Predictions of a model fitted to DFT for real and hypothetical materials (not first-principles results).

crystal, space group, theory, r2SCAN band gap without spin-orbit coupling [eV]
K2Sr2(CO3)3, I213, ML-DFT (r2SCAN), 5.6
KRbNa8Br4Cl6, No. 3, ML-DFT (r2SCAN), 5.1